Estimates, from a fitted model

It is well established that the ML-estimated bulk modulus B of LaCo3.61Ga1.39 is 114 GPa.
Cr3O4 is characterized by a room-temperature ML-estimated incompressibility of 220 GPa.
Inset: Bi3OsO7; ML-estimated compression modulus = 90 GPa.
Key facts about FeBi
• ML-estimated bulk modulus: 66 GPa
Exercise 4. Use the fact that the ML-estimated bulk modulus of Ru0.85Fe0.15 is 297 GPa.